monoclinic InSbF (C2/m, No. 12), (100) surface, from the bulk band edges by ML-HSE06 hybrid DFT -> ionization energy 4.93 eV
trigonal BaAg2O2 (P-3m1, No. 164), (0001) surface, from the bulk band edges by ML-HSE06 hybrid DFT -> ionization energy 5.37 eV
SrAg2Se2 (P-3m1), (0001) surface, from the bulk band edges by ML-HSE06 hybrid DFT -> ionization energy 5.47 eV
Na2MgGeO4 (I-4), (100) surface, from the bulk band edges by ML-r2SCAN meta-GGA -> ionization energy 7.33 eV
monoclinic K4FeTe3 (Cc, No. 9), (010) surface, from the bulk band edges by ML-HSE06 hybrid DFT -> ionization energy 3.66 eV
monoclinic BaAl4Se7 (Pc, No. 7), (010) surface, from the bulk band edges by ML-HSE06 hybrid DFT -> ionization energy 6.56 eV
TiAlO3 (C2/c), (11-1) surface, from the bulk band edges by ML-r2SCAN+U -> ionization energy 4.46 eV
YWN3 (C2/c), (110) surface, from the bulk band edges by ML-HSE06 hybrid DFT -> ionization energy 6.33 eV
LuVO4 (I41/amd), (101) surface, from the bulk band edges by ML-r2SCAN meta-GGA -> ionization energy 6.24 eV
orthorhombic Mg2ZrSn2Se8 (P212121, No. 19), (001) surface, from the bulk band edges by ML-r2SCAN meta-GGA -> ionization energy 6.22 eV
Sr3Sn2Se5 (P1), (10-2) surface, from the bulk band edges by ML-r2SCAN+rVV10 -> ionization energy 4.14 eV
BaSiO3 (Cc), (010) surface, from the bulk band edges by ML-r2SCAN meta-GGA -> ionization energy 5.78 eV
tetragonal La2Pd2S5 (I4/m, No. 87), (210) surface, from the bulk band edges by ML-r2SCAN+rVV10 -> ionization energy 5.38 eV
triclinic AgV2F7 (P-1, No. 2), (010) surface, from the bulk band edges by ML-r2SCAN meta-GGA -> ionization energy 5.86 eV
orthorhombic Th2SnO6 (Pmn21, No. 31), (010) surface, from the bulk band edges by ML-r2SCAN meta-GGA -> ionization energy 6.92 eV
monoclinic FePO4 (C2, No. 5), (12-1) surface, from the bulk band edges by ML-HSE06 hybrid DFT -> ionization energy 9.52 eV
hexagonal BP (P63mc, No. 186), (11-20) surface, from the bulk band edges by ML-HSE06 hybrid DFT -> ionization energy 5.40 eV
tetragonal Sr2CdWO6 (I4/m, No. 87), (001) surface, from the bulk band edges by ML-r2SCAN meta-GGA -> ionization energy 4.65 eV
tetragonal Pb3Ti2O7 (I4/mmm, No. 139), (110) surface, from the bulk band edges by ML-r2SCAN meta-GGA -> ionization energy 5.49 eV
cubic Cu2MnTe2 (F-43m, No. 216), (100) surface, from the bulk band edges by ML-r2SCAN+rVV10 -> ionization energy 4.76 eV
tetragonal RbGa(NH2)4 (P4/n, No. 85), (001) surface, from the bulk band edges by ML-r2SCAN meta-GGA -> ionization energy 4.57 eV
tetragonal CdGeP2 (I-42d, No. 122), (101) surface, from the bulk band edges by ML-r2SCAN meta-GGA -> ionization energy 4.74 eV
Mg4Ni2Mo2O13 (P-1), (001) surface, from the bulk band edges by ML-r2SCAN meta-GGA -> ionization energy 6.74 eV
monoclinic B8O (C2/m, No. 12), (30-1) surface, from the bulk band edges by ML-HSE06 hybrid DFT -> ionization energy 6.37 eV